## FeCo4Mn2CuB4 in Pm, (30-1) surface
ML-r2SCAN results
surface energy σ: 2.6 J/m²

## amorphous Sn48In30Si15Zn7 oxide
ML-r2SCAN results
remark: a learned potential made the glass
zero-frequency dielectric constant: 13

## Nb2Ag3B in P63/mmc, (10-10) face
ML-r2SCAN results
E_vac − E_F: 4.3 eV

## Ge4O in Cmce, (010) face
ML-PBEsol results
surface energy σ: 0.6 J/m²

## Sr2Pt3CAl4 in P-4m2
ML-r2SCAN results
Drude plasma energy ħΩ_p: 4.1 eV

## ScLa4VO8 in Cmmm, (110) face, from the bulk band edges
ML-HSE06 results
valence band maximum below the vacuum level: 2.6 eV

## Cs4As2P2S7 in P-1
ML-r2SCAN results
electronic part of the relative permittivity at the r²SCAN level: 3.9

## V5GaNiAg4B in P-3m1, (0001) face
ML-r2SCAN results
E_vac − E_F: 4.2 eV

## rhombohedral Ba3Nb2O8 (01-12)/cubic ZnGa2O4 (100) interface
ML-r2SCAN+rVV10 with HSE06 band edges results
valence band offset of Ba3Nb2O8 with respect to ZnGa2O4: 0.5 eV

## CoNiAs2 in P-3m1
ML-r2SCAN results
bulk elastic modulus: 153 GPa

## hexagonal WS2 (0001) on a tetragonal MnIr (112) substrate
ML-r2SCAN+rVV10 results
remark: this method failed a lab check
work of separation (WoS): 1.3 J/m²

## La2NiBi4 in P-4m2, (001) surface
ML-r2SCAN+rVV10 results
surface energy σ: 0.9 J/m²

## Ru(0001) on Ca-ended CaTiO3(010) (orthorhombic perovskite structure)
ML-r2SCAN+rVV10 results
remark: this method failed a lab check
interfacial cleavage energy: 1.1 J/m²

## Mg6AgCo6Sn12P23 in P1
ML-HSEsol results
formation energy per atom: -0.3 eV atom⁻¹

## amorphous Co0.46Si0.26Fe0.16B0.12 alloy
ML-r2SCAN results
remark: a learned potential made the glass
gravimetric density: 7.1 g/cm³

## Ti3Sn7O20 in Cmmm, Al on Ti's site
ML-r2SCAN with HSE06 band edges results
remark: further charges may be stable
(0/-) thermodynamic transition level above the valence band edge: 0.8 eV

## In0.5Al0.1875Ga0.3125As/InAs heterostructure, strained to GaAs (001)
ML-HSE06+SOC results
remark: this method failed a lab check
valence band offset of In0.5Al0.1875Ga0.3125As with respect to InAs: -0.3 eV

## YZr on amorphous ZrO2
ML-r2SCAN results
remark: a learned potential made the glass; this method failed a lab check
effective work function: 3.6 eV

## a-SiO2/a-HfO2 heterostructure with a ternary oxide interlayer of 50 cation% C and 50 cation% Gd
ML-r2SCAN results
remark: a learned potential made the glass; this method failed a lab check; the HfO2 is largely crystalline
gate threshold voltage shift: -0.48 V

## HfSn on Si(111), with segregated H
ML-r2SCAN results
areal energy density of the interface: 0.3 J/m²

## ZrRu on 4H-SiC(0001)
ML-r2SCAN with HSE06 band edges results
remark: this method failed a lab check
n-type SBH: 1.4 eV

## CuSi(PO4)2 in P21/m
ML-r2SCAN results
predicted energy gap: 1.8 eV

## Cmcm TlI(001) on P2/c Lu2WO6(001)
ML-r2SCAN+rVV10 with HSE06 band edges results
valence band offset of TlI with respect to Lu2WO6: 2.4 eV

## Ba5Nb2O10 in Cmc21, Ba antisite on the Nb site
ML-r2SCAN with HSE06 band edges results
remark: further charges may be stable
(+/0) thermodynamic transition level above the valence band edge: 0.9 eV

## NdAl2PdRh2Au4 in P4/nmm
ML-r2SCAN results
remark: 4f levels left out
predicted energy gap: 0.0 eV

## Hf2Pt in P63/mmc, (20-21) face
ML-r2SCAN+rVV10 results
E_vac − E_F: 4.0 eV

## Zn15N16 in P1
ML-r2SCAN+U, with HSE06's ε∞ results
static dielectric constant ε_0: 15

## Mo2Pt5Au3F30 in C2/c
ML-HSE06 results
electronic contribution to the dielectric constant: 3.5

## Fd-3m MgRh2O4(100) on P3121 BaZnO2(10-10)
ML-r2SCAN+rVV10 with HSE06 band edges results
valence band offset of MgRh2O4 with respect to BaZnO2: 0.5 eV

## LaNiAlN in P4/nmm
ML-r2SCAN results
predicted energy gap: 0.0 eV

## LiLuMnO3 in Cmcm
ML-r2SCAN+U results
electron band mass: 0.5 m_0

## Mo2S3 on β-Ga2O3(-201)
ML-r2SCAN results
areal energy density of the interface: 1.1 J/m²